Machine-learning estimates, not calculations

| crystal | symmetry | system | method | remark | result |
|---|---|---|---|---|---|
| ZnTe | F-43m | Fe on Zn's site next to interstitial C | surrogate HSE06 hybrid DFT | shallow levels aren't counted | (2+/+) CTL below the CBM 2 eV |
| alpha-quartz SiO2 | - | B–Cd complex (B(Si)–Cd(Si)) | estimated HSE06 hybrid DFT | shallow levels aren't counted | (2−/3−) CTL below the CBM 3.09 eV |
| wurtzite GaN | P63mc | Cd on Ga's site next to W on Ga's site | ML-HSE06 hybrid DFT | shallow levels aren't counted | (+/0) CTL below the CBM 0.84 eV |